Surrogate-model predictions

Crystal  Symmetry  Case  Theory  Migration barrier [eV]
3C-SiC  -  vacancy-assisted diffusion of substitutional sulfur on silicon sites, 2- charge state  surrogate r2SCAN  4.52
Y3Al5O12  Ia-3d  Zr migration by the interstitial mechanism, garnet, charge +2  surrogate HSE06  1.32
wurtzite BeO  -  vacancy-assisted diffusion of substitutional niobium on beryllium sites, 1- charge state  ML-estimated r2SCAN  2.62
orthorhombic YF₃  -  vacancy-assisted diffusion of substitutional nitrogen on fluorine sites, 1- charge state  estimated r2SCAN  1.38
TiO2  I41/amd  P migration by the interstitial mechanism, anatase, charge -1  estimated r2SCAN  1.44
YOF  R-3m  Mn migration by the interstitial mechanism, rhombohedral, charge +1  ML-r2SCAN  1.75
α-quartz GeO₂  -  niobium diffusing interstitially, 3+ charge state  surrogate r2SCAN  1.65
GaN  P63mc  F migration by the interstitial mechanism, wurtzite, charge +1  surrogate r2SCAN  1.9
GaAs  F-43m  Fe migration by the vacancy mechanism, zinc-blende, on Ga's site, paired with a vacancy of Ga, charge +2  ML-estimated r2SCAN  2.35
fcc Rh  -  vacancy-assisted diffusion of substitutional potassium on rhodium sites  surrogate r2SCAN  2.13
fcc Ag  -  vacancy-assisted diffusion of substitutional palladium on silver sites  ML-r2SCAN  0.72
rock salt MgO  -  vacancy-assisted diffusion of substitutional niobium on magnesium sites, 1+ charge state  ML-r2SCAN  3.54
zinc blende BN  -  gold diffusing interstitially, 1- charge state  surrogate HSE06  2.69
tetragonal ZrO₂  -  vacancy-assisted diffusion of substitutional silicon on oxygen sites, neutral charge state  ML-estimated HSE06  2.52
zinc blende ZnTe  -  ruthenium diffusing interstitially, 2+ charge state  ML-HSE06  1.04
zircon-type HfSiO₄  -  rhenium diffusing interstitially, 2+ charge state  ML-predicted r2SCAN  1.3
ordered crystalline InGaZnO₄  -  platinum diffusing interstitially, 4+ charge state  surrogate r2SCAN  1.93
rock salt ZrN  -  vacancy-assisted diffusion of substitutional aluminum on nitrogen sites  ML-estimated r2SCAN  3.99
BAs  F-43m  Ni migration by the interstitial mechanism, zinc-blende, charge +1  ML-HSE06  1.19
bixbyite Y₂O₃  -  boron diffusing interstitially, 1- charge state  surrogate r2SCAN  1.79
zinc blende AlAs  -  nickel diffusing interstitially, 2+ charge state  surrogate r2SCAN  0.73
zircon-type ZrSiO₄  -  gallium diffusing interstitially, 1- charge state  ML-estimated r2SCAN  0.5
corundum Al₂O₃  -  vacancy-assisted diffusion of substitutional manganese on aluminum sites, 3- charge state  ML-HSE06  2.48
zinc blende CdTe  -  selenium diffusing interstitially, 2+ charge state  estimated r2SCAN  0.68
HfO2  Pca21  B migration by the interstitial mechanism, polar orthorhombic, charge -3  ML-r2SCAN  1.48
rhombohedral LiTaO₃  -  vacancy-assisted diffusion of substitutional sulfur on oxygen sites, 2+ charge state  surrogate HSE06  2.08
ordered ferroelectric HfZrO₄  -  gallium diffusing interstitially, 1- charge state  ML-estimated HSE06  1.14
bulk 2H-MoS₂  -  antimony diffusing interstitially, 3+ charge state  estimated HSE06  1.47
diamond-cubic Si  -  silver diffusing interstitially, 2+ charge state  ML-predicted r2SCAN  0.47
β-Ga₂O₃  -  boron diffusing interstitially, 1- charge state  ML-predicted r2SCAN  1.6
C  Fd-3m  O migration by the interstitial mechanism, diamond-cubic, charge +2  ML-estimated HSE06  4.44
bixbyite Sc₂O₃  -  vanadium diffusing interstitially, 2+ charge state  ML-predicted HSE06  2.28